| crystal | symmetry | case | functional | remark | result |
|---|---|---|---|---|---|
| monoclinic Cs2Hf9N12 | #12 | - | ML-r²SCAN | - | modulus of rigidity 59 GPa |
| Al10Si2O19 | Cmc21 | - | ML-r²SCAN+U and HSE06 | - | εs 6.3 |
| Ni(111) (Fm-3m) contact to GaAs(110) (F-43m) | - | - | ML-r²SCAN+rVV10 with HSE06 band edges | this method failed a lab check | n-type SBH 0.5 eV |
| Ag in contact with AlN(000-1) | - | - | ML-r²SCAN with HSE06 band edges | this method failed a lab check | n-type SBH 4.2 eV |
| orthorhombic La5Y10In3Te24 | #47 | - | ML-r²SCAN+rVV10 | - | Drude plasma frequency 0.9 eV |
| MgV2Be3 | P6/mmm | (10-10) surface | ML-r²SCAN | - | workfunction 3.8 eV |
| amorphous Si-Zr-B-O-N (cation ratio Si:Zr:B = 71:16:13, N/(N+O) = 0.27) | - | - | ML-r²SCAN | a learned potential made the glass | ε(0) 6.7 |
| tetragonal CaZnTe2 | #115 | Ca hopping between interstitial positions, ion charge: 2, path: the easiest | ML-HSE06 on a learned potential's paths | - | diffusion energy barrier 0.4 eV |
| BaZnF4(010) (Cmc21)/La2O3(01-11) (P-3m1) heterointerface, coincidence cell 2 | - | - | ML-r²SCAN+rVV10 with HSE06 band edges | - | valence band offset (BaZnF4 relative to La2O3) -3.1 eV |
| orthorhombic ZnMnGeO4 | #63 | (010) surface, from the bulk band edges | ML-HSE | - | ionization potential (IP) 7.5 eV |
| KNdW2O8 | I-4 | - | ML-r²SCAN | 4f levels left out | estimated band gap 4.6 eV |
| rhombohedral NiHg3S4 | #160 | Ni-on-S antisite (Ni_S) | ML-HSE | further charges may be stable | charge-state transition level (0/1+) referenced to the VBM 0.7 eV |